Estimated by a model fitted to DFT

Crystal & Space group & Case & Method & Remark & Result \\
\hline
monoclinic HfO2 & - & B on Hf's site next to interstitial Fe & estimated HSE06 & shallow levels aren't counted & thermodynamic charge transition level (-1/-2) from the valence band 5.02 eV \\
α-Al2O3 & - & K on the Al sublattice directly beside the C_i defect & surrogate HSE06 & shallow levels aren't counted & position of the -1/-2 level above the VBM 4.86 eV \\
beta-Si3N4 & - & Na on Si's site next to Na on Si's site & ML-predicted HSE06 & shallow levels aren't counted & -3/-4 thermodynamic level (from VBM) 3.14 eV \\
wurtzite GaN & - & substitutional Na on the Ga site directly beside an interstitial Ni atom & ML-HSE06 & shallow levels aren't counted & -1/-2 thermodynamic level (from VBM) 3.01 eV \\
h-BN & P63/mmc & Ca on B's site next to O on N's site & surrogate HSE06 & shallow levels aren't counted & thermodynamic 0/-1 level above the valence band 5.29 eV \\
molybdenite (MoS2) & P63/mmc & C occupying one S site and one Zn atom in place of a host Mo atom on neighbouring sites & ML-estimated HSE06 & shallow levels aren't counted & transition level above valence band (-2/-3) 1.32 eV \\
zincite (ZnO) & - & S_O-N_i pair & ML-HSE06 & shallow levels aren't counted & ε(+2/+1) − E_V 0.57 eV \\
diamond (C) & - & Si on C's site next to interstitial C & ML-estimated HSE06 & shallow levels aren't counted & ε(0/-1) − E_V 3.33 eV \\
cuprite Cu2O & - & O vacancy with Sn occupying one Cu site as its nearest neighbour & estimated HSE06 & shallow levels aren't counted & transition level above valence band (+1/0) 1.39 eV \\
zinc-blende GaAs & F-43m & Cu on Ga's site next to interstitial K & ML-estimated HSE06 & shallow levels aren't counted & 0/-1 level relative to the VBM 0.18 eV \\
w-AlN & - & Ti on Al's site next to interstitial Cl & ML-HSE06 & shallow levels aren't counted & transition level above valence band (+1/0) 2.53 eV \\
germanium & - & vacancy of Ge next to interstitial Fe & estimated HSE06 & shallow levels aren't counted & 0/-1 level, VBM-referenced 0.19 eV \\
HfZrO4 & Pc & Ta substituting for Zr beside Mg in place of one Hf atom, an ordered alloy & estimated HSE06 & shallow levels aren't counted & thermodynamic -2/-3 level above the valence band 5.4 eV \\
β-Ga2O3 & C2/m & complex of selenium in place of one oxygen atom and interstitial oxygen & estimated HSE06 & shallow levels aren't counted & ε(0/-2) above the valence band maximum 3.27 eV \\
monoclinic ZrO2 & - & Hf replacing a Zr atom next to I substituting for O & ML-HSE06 & shallow levels aren't counted & ε(+4/+3) above the valence band maximum 0.19 eV \\
ZrSiO4 & I41/amd & nearest-neighbor pair of Be on the Si site and Ag in place of one Si atom & ML-predicted HSE06 & shallow levels aren't counted & energy of the +1/0 transition above the valence band top 0.6 eV \\
4H-SiC & - & substitutional In on the Si site immediately neighbouring the Cl_C substitutional defect & surrogate HSE06 & shallow levels aren't counted & thermodynamic -1/-2 level above the valence band 3.14 eV \\
wurtzite BeO & #186 & pair made of vanadium in an interstitial position and a hafnium dopant on a beryllium site & ML-predicted HSE06 hybrid DFT & shallow levels aren't counted & transition level ε(3+/2+) measured from the VBM 4.92 eV \\
crystalline InGaZnO4, with Ga and Zn ordered in rows & - & single K atom replacing In as a nearest neighbour of F substituting for O & ML-predicted HSE06 & shallow levels aren't counted & +1/0 thermodynamic level (from VBM) 0.58 eV \\
α-quartz SiO2 & - & C_O-Fe_Si pair & estimated HSE06 & shallow levels aren't counted & 0/-1 charge-state transition energy above the VBM 4.37 eV \\
diamond cubic Si & Fd-3m & complex of a C interstitial and interstitial Mn & surrogate HSE06 & shallow levels aren't counted & 0/-1 level relative to the VBM 1.04 eV \\
zircon-type HfSiO4 & - & B_Si-Se_O pair & ML-HSE06 & shallow levels aren't counted & ε(0/-1) above the valence band maximum 2.63 eV \\
bixbyite Y2O3 & - & nearest-neighbor pair of Zn at an Y site and Fe substituting for Y & surrogate HSE06 & shallow levels aren't counted & -2/-3 level relative to the VBM 5.47 eV \\
rutile SnO2 & - & Ca on Sn's site next to Y on Sn's site & surrogate HSE06 & shallow levels aren't counted & ε(-1/-2) referenced to the valence band edge 1.54 eV \\